Estimates, from a fitted model

For each compound: ML-estimated hardness [GPa]; ML-estimated heat of formation [eV/atom]; ML-estimated melting temperature T_m [K]
Ta0.9Ti0.1C, 30.2 -0.76 3747
Ce2SbSi2In, 3.86 -0.76 1593
Ru2O [Pnma], 8.1 -0.32 1628
GeS3, 1.11 -0.35 666
OPRh, 17.0 -1.45 1735
Lu0.04Sc0.96, 0.79 -0.14 1713
YZrB4, 17.6 -0.94 2862
Nb5SiNi2 [I4/mcm], 12.0 -0.37 2032
Cu2Cd0.3Co0.7GeS4, 3.84 -0.48 1128
Zr2FeV [Fm-3m], 5.0 -0.13 1531
HfAu5Si2, 3.44 -0.34 1265
Sn0.92Ge0.08Se2, 1.51 -0.40 871
Co0.93Fe0.07, 1.93 -0.01 1639
Hf7SiO12, 15.5 -3.48 2404
KSe8, 0.72 -0.25 539
Ca5Sn3, 2.18 -0.71 1475